Estimated by a model fitted to DFT

Q: What does surrogate r²SCAN+rVV10 give for the pentatitanium trisilicide (10-11)/iridium(110) interface?
A: The work of interfacial separation is 5.91 J/m^2.

Q: What does surrogate r²SCAN+rVV10 give for the palladium diselenide (001)/indium nitride (10-10) interface?
A: The work of interfacial separation is 0.77 J/m^2.

Q: What does surrogate r²SCAN+rVV10 give for the IrGe4(0001)/ZrRh3(111) interface?
A: The work of interfacial separation is 3.57 J/m^2.

Task: estimate the surrogate r²SCAN+rVV10 result for the nickel disilicide (110)/PtCoO2(0001) interface.
Answer: work of interfacial separation 5.55 J/m^2

Q: What does surrogate r²SCAN+rVV10 give for P63/mmc Re(10-10) on P63/mmc Ti(10-11)?
A: The work of interfacial separation is 5.38 J/m^2.

Task: estimate the surrogate r²SCAN+rVV10 result for the thulium(10-11)/Co2MnSi(111) interface.
Answer: work of interfacial separation 4.16 J/m^2

Task: estimate the surrogate r²SCAN+rVV10 result for the molybdenum phosphide (10-10)/tin dioxide (100) interface (remark: this method failed a lab check: work of separation).
Answer: work of interfacial separation 1.09 J/m^2

Task: estimate the surrogate r²SCAN+rVV10 result for P4/mbm Hf3Si2(110) on P21/m ZrS3(001) (remark: this method failed a lab check: work of separation).
Answer: work of interfacial separation 4.36 J/m^2

Task: estimate the surrogate r²SCAN+rVV10 result for P4/mmm NbRu(110) on P63mc CdS(11-20) (remark: this method failed a lab check: work of separation).
Answer: work of interfacial separation 2.2 J/m^2

Task: estimate the surrogate r²SCAN+rVV10 result for Pm-3m ZrIr3(111) on Pm-3n Mo3Ge(110).
Answer: work of interfacial separation 4.71 J/m^2

Task: estimate the surrogate r²SCAN+rVV10 result for the titanium carbide (100)/fcc cobalt(111) interface.
Answer: work of interfacial separation 3.33 J/m^2

Q: What does surrogate r²SCAN+rVV10 give for Pnnm CuSe2(001) on I-42d CuAlS2(101) (remark: this method failed a lab check: work of separation)?
A: The work of interfacial separation is 0.63 J/m^2.

Q: What does surrogate r²SCAN+rVV10 give for the Cs2HgO2(110)/Sr3As4(010) interface?
A: The work of interfacial separation is 0.77 J/m^2.

Q: What does surrogate r²SCAN+rVV10 give for the dinickel silicide (100)/strontium oxide (100) interface (remark: this method failed a lab check: work of separation)?
A: The work of interfacial separation is 1.69 J/m^2.

Q: What does surrogate r²SCAN+rVV10 give for the Nb3B2(100)/Gd3BiO3(001) interface (remark: this method failed a lab check: work of separation)?
A: The work of interfacial separation is 2.18 J/m^2.

Task: estimate the surrogate r²SCAN+rVV10 result for the HfIr3(100)/lutetium(10-10) interface.
Answer: work of interfacial separation 5.76 J/m^2